According to ML-r2SCAN meta-GGA, the W-Rh-Ga compound W4Rh4Ga [No. 139] has a predicted band gap of 0.00 eV.